Machine-learning estimates, not calculations

TaMoN(001) (P4/nmm)/ScS(100) (Fm-3m) interface by ML-r2SCAN+rVV10 → work of separation 1 J/m²